Provenance: each value below was estimated by a machine-learned model emulating the named method, and none was calculated or measured. Some random noise has been added.

In the case of a pair of adjacent defects in SiGe, ordered as zinc blende (the real alloy is random) comprising substitutional La on the Si site and Li at a site normally held by Ge (remark: all defects neutral), the pair binding energy from ML-estimated HSE06 is about 3.3 eV.
Q: What is the ML-estimated r2SCAN segregation energy (dopant energy at the best interface site minus that inside the semiconductor) for the W interstitial where LaSi2 meets SiGe(110) (remark: an idealized interface)? A: -1.81 eV.
For the Pt(001)/Re-ended rhenium diboride-type ReB2(0001) junction incorporating 1.3e15 N atoms per square centimetre (remark: this method has passed no lab check, and failed one on pairs that react), ML-estimated r2SCAN+rVV10 gives the work of separation (relaxed separated slabs minus the joined interface, per unit area, with the impurity on its preferred side) as 2.6 J/m².
The ML-estimated HSE06 functional places the interstitial detachment energy (cost of moving the added interstitial far from the cluster, all species neutral) for the complex formed when Ag at an interstitial site joins a vacancy decorated with four Te on adjacent substitutional sites in Si (Fd-3m) at 1.04 eV.
When the Sb(0001)-on-TaSi2(10-11) (C40 structure) interface carrying 12.2 atoms of H per square nanometre (remark: this method has passed no lab check, and failed one on pairs that react) is treated with ML-estimated r2SCAN+rVV10, the separation energy per unit area (after relaxation, impurity kept on the side that minimizes the energy) is about 0.63 J/m².
Note on Y on the Ge sublattice as a nearest neighbour of Ag on the Si sublattice in SiGe: neutral binding energy (referenced to the two isolated neutral defects, positive if pairing is favoured) with ML-estimated HSE06 is 2.31 eV.
For the pair stabilization energy (energy saved by combining two neutral defects into a neutral complex) for the 1NN complex of the Y-on-Ga substitution with Nb on the Ga sublattice in wurtzite GaN, the ML-estimated HSE06 value is 0.7 eV.
ML-estimated HSE06 | a complex of substitutional Br on the Se site and C at a site normally held by W at nearest-neighbour separation in monolayer WSe2 (remark: all defects neutral) | pair binding energy | 2.56 eV
For the interfacial dopant segregation energy of a single Sc interstitial placed at the V3Ge-on-Si(111) interface (remark: an idealized interface), ML-estimated r2SCAN yields -2.60 eV.
[ML-estimated r2SCAN] The bulk-to-interface transfer energy (dopant energy at the best interface site minus that in the semiconductor) for substitutional C sitting between the GdSi (FeB type) film and the SiGe(001) surface (remark: an idealized interface) is -2.60 eV.
Based on ML-estimated HSE06, the neutral-pair binding energy for the nearest-neighbour pair of the H-on-N substitution and the As_N substitutional defect in BN (F-43m) is estimated at 1.5 eV.
In the case of tetragonal SrTiO3 in which a single Sr vacancy has captured an extra Zr atom between lattice sites, the neutral binding energy (referenced to the two isolated neutral defects, positive if pairing is favoured) from ML-estimated HSE06 is about 8.1 eV.
